Surrogate-model predictions for known or invented materials (not first-principles results):

ML-r2SCAN run on BaCaAu2 (P4/mmm) finished: C33 = 69 GPa
ML-r2SCAN run on Mg2PdIn3 (Cm) finished: interband ε2 at 1 eV = 53.9